# Neural-network predictions for possibly hypothetical materials

| Crystal | Space group | Method | Magnitude of the valence-band spin splitting [meV] |
|---|---|---|---|
| ordered Rb0.75Li0.25Br | I4/mmm | ML-r²SCAN+SOC | 0.0 |